Estimates for ideal, clean interfaces

orthorhombic YGe(010)/monoclinic ZrO₂(111)
functional: estimated r²SCAN+rVV10
remark: this method failed a lab check: work of separation
work of separation: 1.33 J/m²

Mg(0001)–CoSi(110) interface
functional: estimated r²SCAN+rVV10
remark: this method has passed no lab check, and failed one on pairs that react
work of separation: 2.03 J/m²